Machine-learning estimates, not calculations

Task: estimate the surrogate r²SCAN+rVV10 result for Nb<sub>3</sub>Te(111) (Pm-3n) on a Ta(111) (Im-3m) substrate.
Answer: work of separation 4.4 J/m²

Task: estimate the surrogate r²SCAN+rVV10 result for Pnma Ir2Si(010) on Pna21 CdP2(100) (remark: this method failed a lab check: work of separation).
Answer: work of separation 1.9 J/m²

Task: estimate the surrogate r²SCAN+rVV10 result for TbHg(100) (Pm-3m) on an AuZn(110) (Pm-3m) substrate.
Answer: work of separation 2.5 J/m²

Task: estimate the surrogate r²SCAN+rVV10 result for Nb<sub>2</sub>GaC(10-10) (P6<sub>3</sub>/mmc) on a NiF<sub>2</sub>(110) (P4<sub>2</sub>/mnm) substrate (remark: this method failed a lab check: work of separation).
Answer: work of separation 1.2 J/m²

Task: estimate the surrogate r²SCAN+rVV10 result for PdGe(111) (Pnma) on a Li<sub>3</sub>N(11-20) (P6/mmm) substrate (remark: this method failed a lab check: work of separation).
Answer: work of separation 2 J/m²

Q: What does surrogate r²SCAN+rVV10 give for Tm<sub>2</sub>O<sub>2</sub>S(0001) (P-3m1) on a Rb<sub>2</sub>PbCl<sub>6</sub>(111) (Fm-3m) substrate?
A: The work of separation is 0.4 J/m².

Q: What does surrogate r²SCAN+rVV10 give for Nb<sub>3</sub>Ge(111) (Pm-3n) on a NbAs(101) (I4<sub>1</sub>md) substrate?
A: The work of separation is 3.3 J/m².

Q: What does surrogate r²SCAN+rVV10 give for I41/amd BaCu2O2(100) on F-43m BeTe(110)?
A: The work of separation is 0.5 J/m².

Task: estimate the surrogate r²SCAN+rVV10 result for Ag(110) (Fm-3m) on a LiTl(110) (Pm-3m) substrate.
Answer: work of separation 1.7 J/m²

Q: What does surrogate r²SCAN+rVV10 give for copper zinc germanium sulfide (001) covered by molybdenum(110) (remark: this method failed a lab check: work of separation)?
A: The work of separation is 2.2 J/m².

Q: What does surrogate r²SCAN+rVV10 give for Ru(0001) (P6<sub>3</sub>/mmc) on a CuAu<sub>3</sub>(111) (Pm-3m) substrate?
A: The work of separation is 3.4 J/m².

Task: estimate the surrogate r²SCAN+rVV10 result for TiAl(001) (P4/mmm) on a NdMg<sub>2</sub>(100) (Fd-3m) substrate.
Answer: work of separation 2.8 J/m²